Estimated by a model fitted to DFT

We ran ML-predicted r2SCAN meta-GGA on Mo migration by the interstitial mechanism in WS2 (space group P63/mmc) (bulk 2H, charge +2) and found that its migration barrier is 1.15 eV.

When As migration by the interstitial mechanism in LaAlO3 (space group R-3c) (rhombohedral, charge +1) is calculated with ML-r2SCAN meta-GGA, the migration barrier is 1.31 eV.

When interstitial indium (In_{i}) diffusion in rhombohedral lithium tantalate (space group R3c) (q=+3) is calculated with ML-r2SCAN meta-GGA, the migration barrier is 2.47 eV.

When interstitial rhenium (Re_{i}) diffusion in polar orthorhombic hafnium dioxide (space group Pca21) (q=+3) is calculated with estimated r2SCAN meta-GGA, the migration barrier is 2.86 eV.

When V_{Au}-mediated Pd_{Au} diffusion in fcc gold (space group Fm-3m) is calculated with estimated r2SCAN meta-GGA, the migration barrier is 0.91 eV.

When V_{Te}-mediated S_{Te} diffusion in zinc-blende ZnTe (space group F-43m) (q=+2) is calculated with ML-predicted r2SCAN meta-GGA, the migration barrier is 1.46 eV.

We ran ML-predicted r2SCAN meta-GGA on interstitial zirconium (Zr_{i}) diffusion in zinc-blende gallium(III) phosphide (space group F-43m) (q=+4) and found that its migration barrier is 2.28 eV.

When V_{Si}-mediated Zn_{Si} diffusion in diamond-cubic silicon (space group Fd-3m) (q=+2) is calculated with estimated r2SCAN meta-GGA, the migration barrier is 1.33 eV.